Q: What does ML-DFT (r2SCAN) give for Cr$_2$O$_4$Sr (space group Pnma)?
A: The isotopically pure average lattice thermal conductivity at 300 K (r2SCAN, BTE) is 18 W/mK.

Task: estimate the ML-r²SCAN+rVV10 result for the interface between NiAl(110) and Ta$_2$O$_5$(100) (remark: this method failed a lab check).
Answer: work of separation (WoS) 0.8 J m⁻²

Q: What does ML-DFT (r2SCAN) give for BaCuZn$_2$ (space group P321)?
A: The ΔH$_f$ is -0.2 eV per atom.

Task: estimate the ML-r²SCAN+rVV10 result for double-layer ScCl$_3$ (remark: this method failed a lab check).
Answer: interlayer separation energy 0.16 J m⁻²

Q: What does ML-DFT (r2SCAN) give for In2AgPPd7 (space group P63mc)?
A: The bulk modulus B is 146 GPa.

Q: What does ML-DFT (r2SCAN) give for rhombohedral FOPr?
A: The bulk modulus B is 129 GPa.

Task: estimate the ML-r²SCAN+rVV10 with HSE06 band edges result for hexagonal Tm(10$\bar{1}$0) on B3 AlSb(110) (remark: this method failed a lab check; 4f levels left out).
Answer: barrier height Φ$_{Bn}$ 0.8 eV

Q: What does ML-DFT (r2SCAN) give for Tc in Co at 550 K?
A: The GB segregation free energy is -0.2 eV.